Estimates, from a fitted model

Columns: ML-estimated energy gap [eV]; ML-estimated compression modulus [GPa]; ML-estimated melting point [kelvin]
As3 Cs1 Mg4 1.5 30.7 1570
CsSn$_{1.8}$Mn$_{0.2}$Br$_{5}$ 2.9 13.1 608
I2 Pt1 1.7 21.7 798
Na4Ga4Si19 0.9 70 1024
Eu$_{0.75}$Sr$_{0.25}$Zn$_{2}$Sb$_{2}$ 0.39 44.1 1204
Zn6Te5Cl2 2.2 33.7 1127
Al1 P2 1.4 84 1422
K1 O9 Sr1 V3 2.8 42.2 1204
Ba4 Nb2 O9 4.5 72 1969
Hg2 Mn3 S4 Se1 1.7 52 1291
F6 K2 Te1 5.0 22.2 778
K2 S9 Sb2 Y2 2.1 29.6 1054
LiCu$_{3}$GeTe$_{2.8}$Se$_{1.2}$ 0.8 49.0 950
Sr$_{1.25}$Zn$_{0.75}$ScSbO$_{6}$ 4.1 148 1993
Ba2 Ge1 S2 Te2 1.7 30.3 1355
Ga2 S6 Si1 Sn1 2.4 31.4 1082
Cu2 Fe1 O4 Sn1 (I$\bar{4}$2m, #121) 1.4 124 1280
Nd5As2S9Cl3 2.5 50 1295
Sr$_{0.9}$Ag$_{0.1}$Se 3.1 46.5 1765
B4 H6 O12 Zn3 4.5 56 875
Ca3MgNb2O9 4.0 144 2157
KZnGaTe3 1.6 20.8 995
Ce2 Fe1 Mn1 O6 1.2 151 1934
Na$_{0.08}$Ag$_{1.92}$O 1.7 76 985
Br1 Cd1 O3 Rb1 Te1 (P$\bar{6}$m2, #187) 3.6 26.6 1026
Y$_{2}$MgMn$_{0.94}$S$_{0.06}$O$_{6}$ 2.4 173 2091
Cu1 Ga2 O4 2.7 181 1599
Mo0.98Os0.02Se2 1.4 45.9 1528
Ge1 Se3 Tl2 1.4 19.8 734
CuPbH2O4 (R-3) 2.3 65 896
CaAl$_{0.3}$Ga$_{1.7}$O$_{4}$ 5.1 92 1738
KAlS$_{1.6}$Se$_{0.4}$ 3.8 24.5 1180